Mg2ZnS3 (space group Cc, #9), S on the Mg site | ML-r2SCAN+rVV10 with HSE06 band edges (remark: further charges may be stable) | transition level above valence band (+1/0) 1.03 eV
AlNbO4 (space group C2/m, #12), N-for-O substitution | ML-DFT-HSE06 (remark: further charges may be stable) | transition level above valence band (+1/0) 1.16 eV
ordered Sr0.5Ba1.5Ge (space group Pmc2_1, #26), native Sr interstitial | ML-r2SCAN with HSE06 band edges (remark: further charges may be stable) | transition level above valence band (+1/0) 0.45 eV
Li2MgSe2 (space group P3m1), interstitial H | ML-DD-RSH-CAM (remark: further charges may be stable) | transition level above valence band (+1/0) 2.33 eV
AuSiAs (space group C2, #5), As monovacancy | ML-DD-RSH-CAM (remark: further charges may be stable) | transition level above valence band (+1/0) 0.39 eV
La36Mo5O66(SO6) (space group P-1, #2), S on the Mo site | ML-DD-RSH-CAM (remark: further charges may be stable) | transition level above valence band (+1/0) 1.77 eV
Y2Mo4O15 (space group P21/c), Zr on Y's site | ML-r2SCAN with HSE06 band edges (remark: further charges may be stable) | transition level above valence band (+1/0) 3.82 eV
CuMgAlTe3 (space group P21/c), Te vacancy | ML-r2SCAN with HSE06 band edges (remark: further charges may be stable) | transition level above valence band (+1/0) 0.46 eV
SnO2 (space group P42/mnm), Cl on O's site | ML-r2SCAN with HSE06 band edges (remark: further charges may be stable) | transition level above valence band (+1/0) 2.81 eV
GeSe (space group Pnma, #62), C-for-Ge substitution | ML-r2SCAN+rVV10 with HSE06 band edges (remark: further charges may be stable) | transition level above valence band (+1/0) 0.14 eV
rhombohedral NdAlO3, Sc-for-Nd substitution | ML-r2SCAN with HSE06 band edges (remark: further charges may be stable; 4f levels left out) | transition level above valence band (+1/0) 0.51 eV
LaMg2NbN4 (space group Pmn2_1, #31), N monovacancy | ML-DFT-HSE06 (remark: further charges may be stable) | transition level above valence band (+1/0) 2.86 eV
LiYAg2Se3 (space group P1, #1), Sr-for-Ag substitution | ML-DFT-HSE06 (remark: further charges may be stable) | transition level above valence band (+1/0) 1.84 eV
Ac4Ga2Sn4S15 (space group C2, #5), native S interstitial | ML-DFT-HSE06 (remark: further charges may be stable) | transition level above valence band (+1/0) 0.56 eV
CsTbZnSe3 (space group Cmcm), Hf on Tb's site | ML-DFT-HSE06 (remark: further charges may be stable; 4f levels left out) | transition level above valence band (+1/0) 2.35 eV
CsAlTiO4 (space group Pna2_1, #33), Ti on the O site | ML-r2SCAN with HSE06 band edges (remark: further charges may be stable) | transition level above valence band (+1/0) 4.54 eV
Li2PdO2 (space group Immm, #71), C-for-Li substitution | ML-r2SCAN with HSE06 band edges (remark: further charges may be stable) | transition level above valence band (+1/0) 1.90 eV
Cu2InAlS4 (space group I-42m, #121), Sn-for-In substitution | ML-r2SCAN with HSE06 band edges (remark: further charges may be stable) | transition level above valence band (+1/0) 1.07 eV
Sr2BiSbO6 (space group C2/m, #12), Bi on the Sr site | ML-r2SCAN with HSE06 band edges (remark: further charges may be stable) | transition level above valence band (+1/0) 2.42 eV
BaMg2P2 (space group P-3m1, #164), Te-for-P substitution | ML-r2SCAN+rVV10 with HSE06 band edges (remark: further charges may be stable) | transition level above valence band (+1/0) 1.77 eV
ordered Sc0.25Ga0.75N (space group Cm, #8), Zr-for-Sc substitution | ML-DFT-HSE06 (remark: further charges may be stable) | transition level above valence band (+1/0) 3.37 eV
BiLaS3 (space group P2_1/m, #11), Zr-for-La substitution | ML-r2SCAN+rVV10 with HSE06 band edges (remark: further charges may be stable) | transition level above valence band (+1/0) 1.77 eV
C18H20N4NiO6 (space group P-1, #2), Pm-for-Ni substitution | ML-DFT-HSE06 (remark: further charges may be stable; 4f levels left out) | transition level above valence band (+1/0) 2.76 eV
PbZn15Ta8N24 (space group P1, #1), N monovacancy | ML-r2SCAN with HSE06 band edges (remark: further charges may be stable) | transition level above valence band (+1/0) 1.93 eV
Sc2Mo4O15 (space group P2_1/c, #14), H interstitial defect | ML-DD-RSH-CAM (remark: further charges may be stable) | transition level above valence band (+1/0) 4.73 eV
ordered Ga1.75Al0.25O3 (space group P-1, #2), Cl-for-O substitution | ML-r2SCAN with HSE06 band edges (remark: further charges may be stable) | transition level above valence band (+1/0) 4.36 eV
Ba2GaAlSe5 (space group Cmc2_1, #36), Ga on the Al site | ML-r2SCAN+rVV10 with HSE06 band edges (remark: further charges may be stable) | transition level above valence band (+1/0) 0.17 eV
BInO3 (space group P6_3cm, #185), O monovacancy | ML-DD-RSH-CAM (remark: further charges may be stable) | transition level above valence band (+1/0) 4.38 eV
AgHg2AlS4 (space group I-42m, #121), Si-for-Al substitution | ML-DFT-HSE06 (remark: further charges may be stable) | transition level above valence band (+1/0) 1.55 eV
Na2Ti2Al2ReGe2F25 (space group P-1), F vacancy | ML-DD-RSH-CAM (remark: further charges may be stable) | transition level above valence band (+1/0) 2.97 eV
ordered Ti0.25Zr0.75O2 (space group P1, #1), O monovacancy | ML-r2SCAN with HSE06 band edges (remark: further charges may be stable) | transition level above valence band (+1/0) 3.95 eV
Li2CN2 (space group I4/mmm, #139), Mg-for-Li substitution | ML-DD-RSH-CAM (remark: further charges may be stable) | transition level above valence band (+1/0) 5.66 eV